a-Zr0.36Si0.34Hf0.3O2 was studied in ML-r²SCAN with HSE06's shift (remark: a learned potential made the glass; this method failed a lab check), where its estimated band gap energy by the Tauc method equals 5.49 eV.

Within ML-r2SCAN, orthorhombic TiZn6Fe2SiPd (space group Pnma) is found to have an estimated bandgap of 0.00 eV.

the Ge0.7Hf0.3O2/4H-SiC insulator-semiconductor interface was studied in ML-r²SCAN with hybrid band edges (remark: a learned potential made the glass; this method failed a lab check), where its electron tunneling barrier equals 0.35 eV.

Mo3Ge (100) [Pm-3n] deposited on Sm2O2Te (101) [I4/mmm] was studied in ML-r²SCAN+rVV10 with HSE06 band edges (remark: this method failed a lab check; 4f levels left out), where its φBn equals 0.65 eV.

Within ML-r²SCAN with HSE06 band edges, Pd on O's site in Bi6CuO7(PO4)2 (space group C2) (remark: further charges may be stable) is found to have a (+1/0) defect level above the top of the valence band of 1.84 eV.

Within ML-HSE06 + spin-orbit coupling, the SiGe (Ge fraction 0.75)–InGaAs (In fraction 0.9375) heterointerface, (001) orientation, at the in-plane lattice constant of GaAs (remark: this method failed a lab check) is found to have an Ev(Si0.25Ge0.75) - Ev(In0.9375Ga0.0625As) of 0.05 eV.

Within ML-HSE06 + spin-orbit coupling, the In0.25Ga0.75As0.1875Sb0.8125–AlGaSb (Al fraction 0.125) heterointerface, (001) orientation, at the in-plane lattice constant of GaSb (remark: this method failed a lab check) is found to have an Ec(Al0.125Ga0.875Sb) - Ec(In0.25Ga0.75As0.1875Sb0.8125) of 0.37 eV.

Within ML-r2SCAN, the (10-10) facet of trigonal Pt2MgBiSi2 (space group P-3m1) is found to have a surface energy of 0.95 J m-2.

Within ML-r²SCAN+rVV10, rhombohedral Bi4In4ZnS (space group R3m) is found to have a bulk modulus of 40.6 GPa.

Within ML-r2SCAN, C4H8N6 (space group P21/c) is found to have a clamped-ion dielectric permittivity ε(∞) of 2.84.

Within ML-r²SCAN+rVV10, a neutral vacancy on the Sn sublattice in rhombohedral SnAgLi3 (space group R3m) (Sn-rich) is found to have a ΔEf of 2.15 eV.

the Al0.125Ga0.875As0.5625Sb0.4375–AlSb heterointerface, (001) orientation, at the in-plane lattice constant of InP was studied in ML-HSE06 + spin-orbit coupling (remark: this method failed a lab check), where its Ec(AlSb) - Ec(Al0.125Ga0.875As0.5625Sb0.4375) equals 0.29 eV.